Machine-learning estimates, not calculations

Q: What does estimated r2SCAN+rVV10 give for P6/mmm NdGa2(0001) on P4/mbm YB4(001)?
A: The separation work is 3.75 J m-2.

Q: What does estimated r2SCAN+rVV10 give for ZrOS(100) (P2$_{1}$3) covered by MgPd(100) (Pm$\bar{3}$m) (remark: this method failed a lab check: work of separation)?
A: The separation work is 1.64 J m-2.

Task: estimate the estimated r2SCAN+rVV10 result for Pbcn Mo2C(101) on P63/mmc Ti(10-10).
Answer: separation work 5.34 J m-2

Task: estimate the estimated r2SCAN+rVV10 result for Fe(110) on TaSi2(0001) (C40 structure) (remark: this method has passed no lab check, and failed one on pairs that react).
Answer: ideal work of separation (W$_{sep}$) 4.79 J m-2

Task: estimate the estimated r2SCAN+rVV10 result for BaMoO$_{3}$(100) (Pm$\bar{3}$m) covered by PtSn$_{2}$(111) (Fm$\bar{3}$m).
Answer: separation work 1.06 J m-2

Task: estimate the estimated r2SCAN+rVV10 result for BaBr$_{2}$(100) (Pnma) covered by Ca$_{2}$Si(001) (Pnma).
Answer: separation work 0.56 J m-2

Task: estimate the estimated r2SCAN+rVV10 result for RbTmS$_{2}$(0001) (R$\bar{3}$m) covered by ZrAl$_{3}$(001) (I4/mmm) (remark: this method failed a lab check: work of separation).
Answer: separation work 0.28 J m-2

Q: What does estimated r2SCAN+rVV10 give for NaHF$_{2}$(01$\bar{1}$2) (R$\bar{3}$m) covered by Ca$_{3}$WO$_{6}$(10$\bar{1}$) (P2$_{1}$/c)?
A: The separation work is 0.95 J m-2.

Task: estimate the estimated r2SCAN+rVV10 result for NiSi(001) (Pnma) covered by ZrGe$_{2}$(010) (Cmcm).
Answer: separation work 2.76 J m-2

Task: estimate the estimated r2SCAN+rVV10 result for Zr(0001) (P6$_{3}$/mmc) covered by LaCuO$_{3}$(10$\bar{1}$4) (R$\bar{3}$c).
Answer: separation work 6.92 J m-2

Q: What does estimated r2SCAN+rVV10 give for Ir(001) on TaSi2(0001) (C40 structure) (remark: this method has passed no lab check, and failed one on pairs that react)?
A: The ideal work of separation (W$_{sep}$) is 5.74 J m-2.

Q: What does estimated r2SCAN+rVV10 give for GaSb(100) (F$\bar{4}$3m) covered by Ti$_{2}$C(100) (Fd$\bar{3}$m) (remark: this method failed a lab check: work of separation)?
A: The separation work is 2.15 J m-2.

Q: What does estimated r2SCAN+rVV10 give for Pnma PtGe(101) on P42/mnm ZnF2(110) (remark: this method failed a lab check: work of separation)?
A: The separation work is 0.66 J m-2.

Task: estimate the estimated r2SCAN+rVV10 result for Ga$_{2}$Te$_{5}$(100) (I4/m) covered by Sr$_{4}$P$_{2}$O(110) (I4/mmm).
Answer: separation work 0.63 J m-2

Q: What does estimated r2SCAN+rVV10 give for HfSiS(001) (P4/nmm) covered by FeAl$_{6}$(001) (Cmcm)?
A: The separation work is 0.7 J m-2.

Q: What does estimated r2SCAN+rVV10 give for P213 RhSi(110) on Pnnm RuSb2(110) (remark: this method failed a lab check: work of separation)?
A: The separation work is 1.75 J m-2.